Learned estimates of DFT results for real and hypothetical materials (not calculations)

ML-r²SCAN run on scandium (Sc) (space group Fm3̄m), dilute Cu dopant finished: solution energy relative to the elemental solute = 0.19 eV
ML-r²SCAN+rVV10 with HSE06 band edges run on monolayer SnSe on Ir(110) (remark: this method failed a lab check) finished: φBn = 0.58 eV